Estimated by a model fitted to DFT

We ran surrogate r2SCAN+rVV10 on the Cu(001)/ZnWO₄(010) interface (remark: this method failed a lab check: a work of adhesion's change between two substrates) and found that its interface separation energy is 0.92 J m⁻².
When a TiRu(100) (Pm-3m)/BAsO₄(100) (I-4) stack is calculated with surrogate r2SCAN+rVV10 (remark: this method failed a lab check: work of separation), the work of separation per unit area is 3.61 J m⁻².
We ran surrogate r2SCAN+rVV10 on a NbRu(111) (P4/mmm)/AlInP₂(112) (P-4m2) [zincblende (110)] stack (remark: this method failed a lab check: work of separation) and found that its work of separation per unit area is 2.91 J m⁻².
We ran surrogate r2SCAN+rVV10 on P63/mmc Be(10-10) on Pnma ZrGe(001) and found that its work of separation per unit area is 2.5 J m⁻².
When a SrMoO₄(001) (I4₁/a)/MgTe(11-20) (P6₃mc) stack is calculated with surrogate r2SCAN+rVV10, the work of separation per unit area is 0.71 J m⁻².
When Fddd Sc2Se3(001) on Fm-3m MgS(100) is calculated with surrogate r2SCAN+rVV10, the work of separation per unit area is 0.49 J m⁻².
We ran surrogate r2SCAN+rVV10 on a Mo₅Ge₃(100) (I4/mcm)/Rh(100) (Fm-3m) stack and found that its work of separation per unit area is 3.82 J m⁻².
When an AlSb(100) (F-43m)/Ca₄Al₆O₁₃(100) (I-43m) stack is calculated with surrogate r2SCAN+rVV10, the work of separation per unit area is 1.11 J m⁻².
We ran surrogate r2SCAN+rVV10 on an YGe₃(010) (Cmcm)/Sr₂NBr(0001) (R-3m) stack (remark: this method failed a lab check: work of separation) and found that its work of separation per unit area is 0.69 J m⁻².
We ran surrogate r2SCAN+rVV10 on I4/mmm Hf3Te2(001) on R-3c Ga2O3(01-12) (remark: this method failed a lab check: work of separation) and found that its work of separation per unit area is 0.49 J m⁻².
We ran surrogate r2SCAN+rVV10 on a RuP₂(101) (Pnnm)/InGaAs₂(001) (P-4m2) [zincblende (100)] stack and found that its work of separation per unit area is 1.64 J m⁻².
When a Sm(0001) (P6₃/mmc)/RbTbSe₂(11-20) (R-3m) stack is calculated with surrogate r2SCAN+rVV10 (remark: this method failed a lab check: work of separation), the work of separation per unit area is 1.41 J m⁻².